formula & symmetry & functional & elastic stiffness C11 [GPa] \\
\hline
Ta3Ti4V2C3N6 & P-3m1 & ML-r2SCAN meta-GGA & 572 \\
ordered Ba$_{0.5}$Sr$_{0.5}$Pd & No. 160 & ML-r2SCAN+rVV10 & 62 \\
TaNiMo2Ir3S4 & P-3 & ML-r2SCAN meta-GGA & 262 \\
Mn$_{2}$MgF$_{6}$ & No. 136 & ML-r2SCAN+U & 107 \\
LaMgAl & Imma & ML-r2SCAN meta-GGA & 101 \\
Sr35Ca8Sc5 & I4mm & ML-r2SCAN meta-GGA & 25 \\
CrHf2Cu & Pmmn & ML-r2SCAN meta-GGA & 197 \\
Y$_{6}$Se$_{2}$S$_{3}$ & No. 12 & ML-r2SCAN+rVV10 & 131 \\
Mn$_{2}$BaGeO$_{6}$ & No. 146 & ML-r2SCAN+U & 272 \\
BiZn$_{2}$Sc$_{9}$Sb$_{12}$ & No. 8 & ML-r2SCAN meta-GGA & 107 \\
Sn$_{6}$Ni$_{6}$Lu & No. 191 & ML-r2SCAN meta-GGA & 217 \\
In$_{2}$YSr & No. 123 & ML-r2SCAN meta-GGA & 54 \\